Estimated by a model fitted to DFT

Compound & Symmetry & System & Functional & Result \\
\hline
c-In2O3 & - & C substituting for In paired with W on the In site & ML-estimated HSE06 & binding energy (positive if they attract) (C_In(+1) + W_In(+3) + 3 e⁻ → C_In–W_In(+1)) 0.89 eV \\
wurtzite GaN & P63mc & Be_Ga-La_Ga pair & ML-predicted HSE06 & binding energy with the Fermi level at the conduction band's bottom 0.36 eV \\
bulk 2H-MoS2 & - & nearest-neighbor pair of Zn at a Mo site and Re at a Mo site & ML-predicted HSE06 & binding energy evaluated at the valence band's top 0.34 eV \\
HfO2 & Pca21 & Cd on Hf's site next to a vacancy of O & ML-predicted HSE06 & binding energy in the neutral charge state 7.12 eV \\
alpha-Al2O3 & R-3c & Mg on the Al site paired with a F atom at an interstitial site & ML-predicted HSE06 & charge-conserving binding energy for Mg_Al(+1) + F_i(+1) → Mg_Al–F_i(+2) 0.54 eV \\
β-Ga2O3 & - & F substituting for O paired with a Ga interstitial & ML-predicted HSE06 & Fermi-level-dependent binding energy at the host's own trapped hole's level -1.16 eV \\
4H-SiC & - & interstitial F next to an extra N atom between lattice sites & surrogate HSE06 & binding energy of the -1 complex 0.76 eV \\
HfSiO4 & I41/amd & V_Hf-Co_i pair & ML-estimated HSE06 & binding energy associated with v_Hf(-1) + Co_i(+2) → v_Hf–Co_i(+1) 4.88 eV \\
β-Si3N4 & - & Ag_Si-As_Si complex & estimated HSE06 & binding energy (positive if they attract) (between neutral defects) 4.01 eV \\
wurtzite ZnO & P63mc & Hf_Zn-Y_Zn complex & ML-estimated HSE06 & energy gain upon Hf_Zn(+2) + Y_Zn(+1) + e⁻ → Hf_Zn–Y_Zn(+2) -0.54 eV \\
α-quartz SiO2 & - & single B atom replacing Si paired with a single Se atom replacing O at nearest-neighbour distance & surrogate HSE06 & binding energy for E_F pinned at the valence band's top 3.87 eV \\
bulk 2H-WSe2 & - & F on Se's site next to P on W's site & ML-HSE06 & binding energy evaluated at the conduction band's bottom 0.44 eV \\
wurtzite AlN & P63mc & Si-on-N substitution next to one Sc atom in place of a host Al atom & surrogate HSE06 & reaction energy gain for Sc_Al(0) + Si_N(+3) → Sc_Al–Si_N(+3) 0.81 eV \\
zinc-blende GaSb & - & C_Ga-Si_Sb complex & estimated HSE06 & charge-conserving binding energy for C_Ga(+1) + Si_Sb(-1) → C_Ga–Si_Sb(0) 0.36 eV \\
monoclinic ZrO2 & - & C replacing an O atom next to Fe replacing a Zr atom & ML-HSE06 & energy gain upon C_O(+6) + Fe_Zr(-1) → C_O–Fe_Zr(+5) 1.95 eV \\
cubic GaAs & - & complex of Cl replacing an As atom and Re on the Ga site & estimated HSE06 & pair binding energy (Cl_As(0) + Re_Ga(0) → Cl_As–Re_Ga(0)) 0.99 eV \\
zinc-blende BN & - & one Cl atom in an interstitial position paired with a single In atom replacing B at nearest-neighbour distance & ML-HSE06 & reaction energy gain for In_B(0) + Cl_i(-1) → In_B–Cl_i(-1) 0.86 eV \\
diamond-cubic Ge & - & O at an interstitial site in the first coordination shell of one S atom in place of a host Ge atom & estimated HSE06 & binding energy for all-neutral constituents 0.62 eV \\
cuprite (Cu2O) & - & substitutional Ge on the Cu sublattice next to Na replacing a Cu atom & ML-HSE06 & binding energy of the -1 complex 0.1 eV \\
silicon & - & O_Si-Cl_i complex & ML-predicted HSE06 & binding energy (positive if they attract) (O_Si(0) + Cl_i(0) → O_Si–Cl_i(0)) 2.49 eV \\
InGaZnO4 & P2/m & Na on the In site paired with a Be_i interstitial, an ordered alloy & ML-HSE06 & association energy for Na_In(-2) + Be_i(+2) → Na_In–Be_i(0) 2.38 eV \\
HfZrO4 & Pc & Ge_Zr substitution paired with Sr replacing a Hf atom, an ordered alloy & ML-predicted HSE06 & energy lowering upon pairing, Ge_Zr(0) + Sr_Hf(0) → Ge_Zr–Sr_Hf(0) 1.02 eV \\
rutile SnO2 & P42/mnm & nearest-neighbor pair of an extra, interstitial Mn atom and a vacant Sn site & estimated HSE06 & stabilization energy of the pair in v_Sn(0) + Mn_i(+2) → v_Sn–Mn_i(+2) 4.17 eV \\
rock-salt MgO & - & gallium at a magnesium site next to a S_O substitution & ML-predicted HSE06 & binding energy of the complex formed via Ga_Mg(+1) + S_O(0) → Ga_Mg–S_O(+1) 0.44 eV \\